ML-r2SCAN+rVV10 gives the Cu(110)/single-layer phosphorene contact an unrelaxed W_sep of 1.67 J/m2.